ML estimates for known or invented materials (not calculations).

We ran ML-r2SCAN on Li2Cu3Bi4Sb6F5 in I4/mmm and found that its bulk modulus K is 49.9 GPa.
We ran ML-HSE06 + spin-orbit coupling on In0.3125Ga0.6875As/Ge on Si(001) (remark: this method failed a lab check) and found that its valence band offset ΔEv (positive if lower in Ge) is -0.44 eV.
We ran ML-r²SCAN+rVV10 on tetragonal MgF2(100)/cubic InAs(111)A (remark: this method failed a lab check) and found that its interface separation energy is 0.40 J m⁻².
When Ni5Mn in P4/mmm is calculated with ML-r2SCAN, the elastic shear modulus is 97 GPa.